Estimated by a model fitted to DFT

Task: estimate the ML-predicted r²SCAN+rVV10 result for hexagonal Ti2AlC(0001)/B2 TbZn(100).
Answer: work of separation 3.37 J/m²

Q: What does ML-predicted r²SCAN+rVV10 give for Pbcn Mo2C(010) on P-3m1 Ta2C(10-10)?
A: The work of separation is 5.53 J/m².

Task: estimate the ML-predicted r²SCAN+rVV10 result for P6/mmm NbAu2(10-10) on P-3m1 Mg3Sb2(0001) (remark: this method failed a lab check: work of separation).
Answer: work of separation 2.38 J/m²

Task: estimate the ML-predicted r²SCAN+rVV10 result for orthorhombic YSi(010)/TaN(10-11) [P-6m2].
Answer: work of separation 3.19 J/m²